Estimates, from a fitted model

For each compound: ML-estimated bulk modulus [GPa]; ML-estimated formation enthalpy [eV/atom]; ML-estimated modulus of elasticity [GPa]
Ti3Sb4.3Te2.7: 66 -0.57 112
SbSe: 39.8 -0.23 45.7
Ba2LaCu2GaO7: 105 -2.38 152
Na0.77Ag0.23Br: 22.3 -1.53 25.0
Ti2HgO6: 126 -2.36 119
SmLaO3: 136 -3.78 160
Ce2Mn10Sb24P: 66 -0.28 97
chalcopyrite magnesium germanium diphosphide: 71 -0.41 87